- 1L-SnS2/Rh(110): ML-r2SCAN+rVV10 with HSE06 band edges (remark: this method failed a lab check) electron Schottky barrier 0.61 eV
- 1L-HfS2/Y(0001): ML-r2SCAN+rVV10 with HSE06 band edges (remark: this method failed a lab check) electron Schottky barrier 0.32 eV
- monolayer GaSe on As(0001): ML-r2SCAN+rVV10 with HSE06 band edges (remark: this method failed a lab check) electron Schottky barrier 0.97 eV
- 1L-BiOI/ZrSiTe: ML-r2SCAN+rVV10 with HSE06 band edges (remark: this method failed a lab check) electron Schottky barrier 0.10 eV
- monolayer GeS on Sb(0001): ML-r2SCAN+rVV10 with HSE06 band edges (remark: this method failed a lab check) electron Schottky barrier 1.16 eV
- 1L-WSi2N4/RuO2(110): ML-r2SCAN+rVV10 with HSE06 band edges (remark: this method failed a lab check) electron Schottky barrier 2.06 eV
- 1L-MoSe2/Ti2CCl2: ML-r2SCAN+rVV10 with HSE06 band edges (remark: this method failed a lab check) electron Schottky barrier 0.92 eV
- 1L-h-BN/NiSi2(110): ML-r2SCAN+rVV10 with HSE06 band edges (remark: this method failed a lab check) electron Schottky barrier 3.38 eV
- monolayer antimonene on Pb(110): ML-r2SCAN+rVV10 with HSE06 band edges (remark: this method failed a lab check) electron Schottky barrier 0.64 eV
- 1L-phosphorene/Ir(111): ML-r2SCAN+rVV10 with HSE06 band edges (remark: this method failed a lab check) electron Schottky barrier 0.39 eV
- 1L-arsenene/PdBi2: ML-r2SCAN+rVV10 with HSE06 band edges (remark: this method failed a lab check) electron Schottky barrier 0.50 eV
- 1L-PtS2/Fe(110): ML-r2SCAN+rVV10 with HSE06 band edges (remark: this method failed a lab check) electron Schottky barrier 1.30 eV
- 1L-BiOI/VTe2: ML-r2SCAN+rVV10 with HSE06 band edges (remark: this method failed a lab check) electron Schottky barrier 0.05 eV
- 1L-ZrS2/TaS2: ML-r2SCAN+rVV10 with HSE06 band edges (remark: this method failed a lab check) electron Schottky barrier 1.03 eV
- 1L-ZrS2/As(01-12): ML-r2SCAN+rVV10 with HSE06 band edges (remark: this method failed a lab check) electron Schottky barrier 0.27 eV
- 1L-PdSe2/Ir(110): ML-r2SCAN+rVV10 with HSE06 band edges (remark: this method failed a lab check) electron Schottky barrier 1.04 eV
- 1L-PdS2/Ti(0001): ML-r2SCAN+rVV10 with HSE06 band edges (remark: this method failed a lab check) electron Schottky barrier 1.38 eV
- 1L-MoSi2N4/TiTe2: ML-r2SCAN+rVV10 with HSE06 band edges (remark: this method failed a lab check) electron Schottky barrier 1.36 eV
- 1L-HfS2/Td-WTe2: ML-r2SCAN+rVV10 with HSE06 band edges (remark: this method failed a lab check) electron Schottky barrier 0.24 eV
- 1L-TiS3/IrO2(110): ML-r2SCAN+rVV10 with HSE06 band edges (remark: this method failed a lab check) electron Schottky barrier 0.15 eV
- 1L-PtSe2/Zn(10-10): ML-r2SCAN+rVV10 with HSE06 band edges (remark: this method failed a lab check) electron Schottky barrier 0.74 eV
- 1L-SnSe/Pd(110): ML-r2SCAN+rVV10 with HSE06 band edges (remark: this method failed a lab check) electron Schottky barrier 0.75 eV
- monolayer GeS on AuIn2(111): ML-r2SCAN+rVV10 with HSE06 band edges (remark: this method failed a lab check) electron Schottky barrier 0.87 eV
- 1L-GaTe/Co(0001): ML-r2SCAN+rVV10 with HSE06 band edges (remark: this method failed a lab check) electron Schottky barrier 0.57 eV
- 1L-BiOCl/Tl(0001): ML-r2SCAN+rVV10 with HSE06 band edges (remark: this method failed a lab check) electron Schottky barrier -0.42 eV
- 1L-GaS/Ta(110): ML-r2SCAN+rVV10 with HSE06 band edges (remark: this method failed a lab check) electron Schottky barrier 1.61 eV
- monolayer SnS2 on AuAl2(111): ML-r2SCAN+rVV10 with HSE06 band edges (remark: this method failed a lab check) electron Schottky barrier 0.35 eV
- 1L-BiOBr/ZrTe2: ML-r2SCAN+rVV10 with HSE06 band edges (remark: this method failed a lab check) electron Schottky barrier 0.13 eV
- 1L-Sb2Te3/TaC(100): ML-r2SCAN+rVV10 with HSE06 band edges (remark: this method failed a lab check) electron Schottky barrier -0.39 eV
- 1L-ZrS3/Ag(100): ML-r2SCAN+rVV10 with HSE06 band edges (remark: this method failed a lab check) electron Schottky barrier 0.09 eV
- 1L-MoSe2/HfN(100): ML-r2SCAN+rVV10 with HSE06 band edges (remark: this method failed a lab check) electron Schottky barrier 0.45 eV
- 1L-WSi2N4/Ru(10-10): ML-r2SCAN+rVV10 with HSE06 band edges (remark: this method failed a lab check) electron Schottky barrier 0.64 eV